Neural-network predictions (not calculations).

With ML-r2SCAN, we obtain for YCoNiSn intermetallic in F-43m a formation energy from the elements of -0.32 eV per atom.
With ML-r2SCAN+rVV10, we obtain for amorphous Mg92O8 at 2.335 g/cm³ (remark: a learned potential made the glass) a formation energy per atom of -0.18 eV per atom.
With ML-r2SCAN, we obtain for non-crystalline Nb27W73 (remark: a learned potential made the glass; the modulus is about 15% above a fully relaxed glass's) a modulus of elasticity in tension of 191 GPa.
Calculations on ScTa3Cu12Te4Se9O3 in P21/m with ML-r2SCAN (remark: without LO-TO splitting) yield a maximum zone-center phonon frequency (no LO-TO splitting) of 623 cm⁻¹.